Estimated by a model fitted to DFT

ML-predicted r2SCAN+rVV10 run on Pm-3m Sr3SnO(100) on C2/c LuNbO4(010) (remark: this method failed a lab check: work of separation) finished: work of separation (WoS) = 1.49 J/m²
ML-predicted r2SCAN+rVV10 run on Ir4Si5(001)/PdSb2(111) interface finished: work of separation (WoS) = 2.57 J/m²
ML-predicted r2SCAN+rVV10 run on Cmcm ZrGe2(010) on Fd-3m LuIr2(111) finished: work of separation (WoS) = 3.77 J/m²
ML-predicted r2SCAN+rVV10 run on Nb2Se3(10-1)/LaZn5(11-21) interface finished: work of separation (WoS) = 1.08 J/m²
ML-predicted r2SCAN+rVV10 run on ZnSe(110)/Na2S(110) interface finished: work of separation (WoS) = 0.47 J/m²
ML-predicted r2SCAN+rVV10 run on PtAl(110)/NbP(103) interface finished: work of separation (WoS) = 2.51 J/m²
ML-predicted r2SCAN+rVV10 run on Ba(110)–scheelite-structured CaWO4(112) interface (remark: this method failed a lab check: a work of adhesion's change between two substrates) finished: interfacial cleavage energy = 0.91 J/m²
ML-predicted r2SCAN+rVV10 run on Mn2Au(001)/BaSnO3(100) interface (remark: this method failed a lab check: work of separation) finished: work of separation (WoS) = 2.42 J/m²
ML-predicted r2SCAN+rVV10 run on V2AlC(0001)/In(101) interface finished: work of separation (WoS) = 2.95 J/m²
ML-predicted r2SCAN+rVV10 run on Ag(100)/ZnSe(110) interface (remark: this method failed a lab check: work of separation) finished: work of separation (WoS) = 0.78 J/m²
ML-predicted r2SCAN+rVV10 run on Li(110)/VN(100) interface finished: work of separation (WoS) = 1.86 J/m²
ML-predicted r2SCAN+rVV10 run on Pm-3m Cu3Au(100) on Pnma GeSe(001) (remark: this method failed a lab check: work of separation) finished: work of separation (WoS) = 1.63 J/m²
ML-predicted r2SCAN+rVV10 run on Pm-3m ThRh3(111) on P4/nmm NdOBr(001) (remark: this method failed a lab check: work of separation) finished: work of separation (WoS) = 0.58 J/m²
ML-predicted r2SCAN+rVV10 run on TaN(10-10) [P-6m2]/PbSe(111) interface (remark: this method failed a lab check: work of separation) finished: work of separation (WoS) = 0.6 J/m²
ML-predicted r2SCAN+rVV10 run on Fm-3m Th(111) on P63/mmc ZrNi3(0001) finished: work of separation (WoS) = 3.33 J/m²
ML-predicted r2SCAN+rVV10 run on V3Si(100)/ZnF2(100) interface (remark: this method failed a lab check: work of separation) finished: work of separation (WoS) = 1.95 J/m²